Estimates for ideal, clean interfaces

Zr3AlN(001)/YGe(111) stack / ML-estimated r2SCAN+rVV10 / ideal work of separation (W_sep) 2.36 J/m2
rhombohedral InSe(0001)/KNdS2(0001) stack / ML-estimated r2SCAN+rVV10 / ideal work of separation (W_sep) 0.23 J/m2
MoSi2(110)/cubic ZnS(111)B stack / ML-estimated r2SCAN+rVV10 (remark: this method failed a lab check: work of separation) / ideal work of separation (W_sep) 1.14 J/m2
FeAl3Si2(001)/Ru(10-10) stack / ML-estimated r2SCAN+rVV10 / ideal work of separation (W_sep) 5 J/m2
NdZn(111)/InF3(0001) stack / ML-estimated r2SCAN+rVV10 (remark: this method failed a lab check: work of separation) / ideal work of separation (W_sep) 2.99 J/m2
VTc(110)/tetragonal MoO2(101) stack / ML-estimated r2SCAN+rVV10 / ideal work of separation (W_sep) 3.32 J/m2
ThRh3(111)/Pt2B(0001) stack / ML-estimated r2SCAN+rVV10 / ideal work of separation (W_sep) 3.95 J/m2
Mo(100)/BaWO4(001) stack / ML-estimated r2SCAN+rVV10 (remark: this method failed a lab check: work of separation) / ideal work of separation (W_sep) 1.59 J/m2
Fe(110)/TaNi2(112) stack / ML-estimated r2SCAN+rVV10 / ideal work of separation (W_sep) 4.28 J/m2
Sn(100) coating on TiAl-terminated Ti3AlC(111) / ML-estimated r2SCAN+rVV10 (remark: this method has passed no lab check, and failed one on pairs that react) / separation work 2.71 J/m2
P63/mmc LaSeF(10-10) on Pca21 PtGeSe(100) / ML-estimated r2SCAN+rVV10 / ideal work of separation (W_sep) 0.55 J/m2
P63/mmc Zr(10-10) on I41/a CaMoO4(101) / ML-estimated r2SCAN+rVV10 (remark: this method failed a lab check: work of separation) / ideal work of separation (W_sep) 1.95 J/m2
Ni(001) on K-ended KMgF3(001) (cubic perovskite structure) / ML-estimated r2SCAN+rVV10 (remark: this method failed a lab check: a work of adhesion's change between two substrates) / separation work 0.36 J/m2
La(001) coating on YTaO4(−111) / ML-estimated r2SCAN+rVV10 (remark: this method failed a lab check: a work of adhesion's change between two substrates) / separation work 1.26 J/m2
Pnnm CaBr2(110) on Immm Rb2PtS2(013) / ML-estimated r2SCAN+rVV10 / ideal work of separation (W_sep) 0.65 J/m2
IrO2(110)/Cu3Au(110) stack / ML-estimated r2SCAN+rVV10 / ideal work of separation (W_sep) 2.22 J/m2
I4/mcm Mo2B(101) on Pm-3m LaMg(100) / ML-estimated r2SCAN+rVV10 / ideal work of separation (W_sep) 2.89 J/m2
KF(100)/FeS2(100) stack / ML-estimated r2SCAN+rVV10 / ideal work of separation (W_sep) 0.35 J/m2
Mo3Al2C(100)/cubic GeTe(100) stack / ML-estimated r2SCAN+rVV10 (remark: this method failed a lab check: work of separation) / ideal work of separation (W_sep) 2.13 J/m2
RbYS2(0001)/hexagonal CdS(10-10) stack / ML-estimated r2SCAN+rVV10 / ideal work of separation (W_sep) 0.31 J/m2
LiI(111)/PbSe(100) stack / ML-estimated r2SCAN+rVV10 / ideal work of separation (W_sep) 0.37 J/m2
SrHg(100)/Na2S(111) stack / ML-estimated r2SCAN+rVV10 (remark: this method failed a lab check: work of separation) / ideal work of separation (W_sep) 0.48 J/m2
Ta(110)/Ca2Sn(100) stack / ML-estimated r2SCAN+rVV10 (remark: this method failed a lab check: work of separation) / ideal work of separation (W_sep) 1.58 J/m2
Fe(110)/TaAs2(10-1) stack / ML-estimated r2SCAN+rVV10 / ideal work of separation (W_sep) 2.71 J/m2